Approximate values from a learned model for possibly hypothetical materials (not simulated directly).

Calculations on the InGaAs (In fraction 0.625)/In0.5Al0.4375Ga0.0625As0.875Sb0.125 heterojunction on a (001) In0.625Al0.375As substrate with ML-HSE06 + spin-orbit coupling (remark: this method failed a lab check) yield a barrier height for holes going from the first layer to the second layer of 0.08 eV.
Calculations on In0.375Ga0.625As/ZnTe on In0.4375Al0.5625P(110) with ML-HSE06 + spin-orbit coupling (remark: this method failed a lab check) yield a barrier height for holes going from the first layer to the second layer of -0.14 eV.
With ML-HSE06 + spin-orbit coupling, we obtain for the In0.875Al0.125As0.5P0.5/AlAs heterojunction on a (110) InP substrate (remark: this method failed a lab check) a barrier height for holes going from the first layer to the second layer of 0.18 eV.
Calculations on the InAs/InAlSb (In fraction 0.625) heterojunction on a (001) In0.5625Al0.4375Sb substrate with ML-HSE06 + spin-orbit coupling (remark: this method failed a lab check) yield a barrier height for holes going from the first layer to the second layer of -0.19 eV.
With ML-HSE06 + spin-orbit coupling, we obtain for Ge/Si0.875Ge0.125 on Si(001) (remark: this method failed a lab check) a barrier height for holes going from the first layer to the second layer of 0.93 eV.
With ML-HSE06 + spin-orbit coupling, we obtain for the Al0.4375Ga0.5625As0.5Sb0.5/InGaAs (In fraction 0.3125) heterojunction on a (001) GaAs0.375Sb0.625 substrate (remark: this method failed a lab check) a barrier height for holes going from the first layer to the second layer of 0.07 eV.
Calculations on Cd0.0625Mg0.9375S/Ge on GaSb(001) with ML-HSE06 + spin-orbit coupling (remark: this method failed a lab check) yield a barrier height for holes going from the first layer to the second layer of -2.27 eV.
Calculations on the ZnS0.25Se0.625Te0.125/CdMgS (Cd fraction 0.1875) heterojunction on a (110) ZnS0.9375Te0.0625 substrate with ML-HSE06 + spin-orbit coupling (remark: this method failed a lab check) yield a barrier height for holes going from the first layer to the second layer of 1.56 eV.
With ML-HSE06 + spin-orbit coupling, we obtain for the SiGe (Ge fraction 0.71875)/MgS heterojunction on a (001) Si substrate (remark: this method failed a lab check) a barrier height for holes going from the first layer to the second layer of 2.53 eV.
Calculations on the Al0.8125Ga0.1875As0.25Sb0.75/InGaAs (In fraction 0.75) heterojunction on a (001) InAs substrate with ML-HSE06 + spin-orbit coupling (remark: this method failed a lab check) yield a barrier height for holes going from the first layer to the second layer of 0.10 eV.
With ML-HSE06 + spin-orbit coupling, we obtain for CdSe/CdSe0.9375Te0.0625 on ZnTe(001) (remark: this method failed a lab check) a barrier height for holes going from the first layer to the second layer of -0.11 eV.
With ML-HSE06 + spin-orbit coupling, we obtain for Al0.25Ga0.75N/In0.3125Al0.6875N on GaN(0001) (remark: this method failed a lab check) a barrier height for holes going from the first layer to the second layer of -0.17 eV.
With ML-HSE06 + spin-orbit coupling, we obtain for the InAsSb (Sb fraction 0.125)/In0.5625Al0.4375As0.5Sb0.5 heterojunction on a (001) GaP0.0625Sb0.9375 substrate (remark: this method failed a lab check) a barrier height for holes going from the first layer to the second layer of -0.03 eV.
Calculations on the In0.25Al0.25Ga0.5As/Al0.1875Ga0.8125As0.75Sb0.25 heterojunction on a (110) GaAs substrate with ML-HSE06 + spin-orbit coupling (remark: this method failed a lab check) yield a barrier height for holes going from the first layer to the second layer of -0.32 eV.
Calculations on Si0.09375Ge0.90625/Si0.875Ge0.125 on Si0.75Ge0.25(001) with ML-HSE06 + spin-orbit coupling (remark: this method failed a lab check) yield a barrier height for holes going from the first layer to the second layer of 0.77 eV.
With ML-HSE06 + spin-orbit coupling, we obtain for the In0.5625Al0.1875Ga0.25As/GaAsSb (Sb fraction 0.375) heterojunction on a (110) GaAs substrate (remark: this method failed a lab check) a barrier height for holes going from the first layer to the second layer of -0.42 eV.
With ML-HSE06 + spin-orbit coupling, we obtain for the GaAsSb (Sb fraction 0.875)/In0.0625Al0.6875Ga0.25As0.1875Sb0.8125 heterojunction on a (001) InAs substrate (remark: this method failed a lab check) a barrier height for holes going from the first layer to the second layer of 0.35 eV.
Calculations on ZnSe0.4375Te0.5625/MgS0.25Se0.4375Te0.3125 on GaSb(001) with ML-HSE06 + spin-orbit coupling (remark: this method failed a lab check) yield a barrier height for holes going from the first layer to the second layer of 0.87 eV.
With ML-HSE06 + spin-orbit coupling, we obtain for Al0.75Ga0.25As0.5P0.5/Ge on Cd0.625Mg0.375S(110) (remark: this method failed a lab check) a barrier height for holes going from the first layer to the second layer of -1.21 eV.
Calculations on the In0.0625Ga0.9375As0.125P0.875/In0.3125Ga0.6875As0.5625P0.4375 heterojunction on a (110) GaAs0.9375Sb0.0625 substrate with ML-HSE06 + spin-orbit coupling (remark: this method failed a lab check) yield a barrier height for holes going from the first layer to the second layer of -0.12 eV.
With ML-HSE06 + spin-orbit coupling, we obtain for Al0.25Ga0.75As0.5P0.5/Zn0.125Mg0.875S on GaAs(110) (remark: this method failed a lab check) a barrier height for holes going from the first layer to the second layer of 2.27 eV.
Calculations on In0.9375Ga0.0625As/Al0.6875Ga0.3125As0.4375Sb0.5625 on In0.25Al0.75Sb(001) with ML-HSE06 + spin-orbit coupling (remark: this method failed a lab check) yield a barrier height for holes going from the first layer to the second layer of -0.13 eV.
Calculations on Si/Si0.59375Ge0.40625 on Al0.125Ga0.875P(001) with ML-HSE06 + spin-orbit coupling (remark: this method failed a lab check) yield a barrier height for holes going from the first layer to the second layer of -0.41 eV.
Calculations on the InGaAs (In fraction 0.875)/Al0.25Ga0.75As0.3125Sb0.6875 heterojunction on a (110) Cd0.125Mg0.875Se substrate with ML-HSE06 + spin-orbit coupling (remark: this method failed a lab check) yield a barrier height for holes going from the first layer to the second layer of -0.34 eV.